Estimates, from a fitted model

Columns: ML-estimated Debye temperature [kelvins]; ML-estimated formation enthalpy per atom [eV/atom]; ML-estimated modulus of elasticity [GPa]; ML-estimated fusion temperature [K]; ML-estimated bulk modulus [GPa]
CaZr2S6: 302, -1.80, 67, 1518, 49.2
WSe3: 180, -0.35, 51, 1077, 32.4
Gd2ZnNi2Sb2Cl4: 222, -1.35, 57, 1067, 51
ZrRhGe: 360, -1.00, 230, 2125, 170
RuO4: 199, -0.64, 21, 323, 12.2
Sn2P: 248, -0.13, 79, 743, 53
Fe0.46S0.54: 305, -0.54, 75, 1305, 57
Hf6Hg7Al16: 294, -0.31, 140, 1309, 102
Y3AlTe6: 201, -1.37, 51, 1430, 40.9
SrCeSn2Se6: 204, -1.26, 51, 1241, 42.5
SeO: 189, -0.55, 28, 496, 18.6
Sr3Sb: 187, -0.74, 39, 1438, 25.7
Au3Si7: 309, -0.01, 110, 1030, 113
Ta2NaSi6 [P21/c]: 473, -0.29, 220, 1737, 139
SrIn5Ir [P4/mmm]: 216, -0.40, 90, 1217, 65
YMn6Si6: 655, -0.43, 290, 1658, 159
SbW3O3: 241, -1.21, 120, 1673, 106
TiIn4: 208, -0.17, 77, 908, 67
Re7Dy3: 230, -0.20, 160, 2577, 207
MgP2: 412, -0.53, 68, 1277, 51
SrCu2: 222, -0.06, 53, 958, 48.9
ErCoTe5: 189, -0.61, 59, 1219, 42.4
Nb0.27Cl0.73: 237, -1.51, 44, 873, 27.8
Cr2SbN: 358, -0.29, 150, 1430, 121
Fe0.9Rh0.1: 409, -0.04, 190, 1670, 154
ZnCu2SnS2O2 [P3_221]: 307, -0.93, 80, 1217, 82
Te(MnAl)6: 456, -0.28, 160, 1491, 97
CuCo3: 422, 0.01, 190, 1456, 169
Ti0.95Al0.05: 409, -0.06, 120, 1685, 105
Co0.75Ni0.25As2: 408, -0.29, 200, 1292, 146
Sr3Cu3P4O16: 413, -2.53, 90, 1460, 69
RuBi2Pt: 193, -0.15, 120, 1270, 122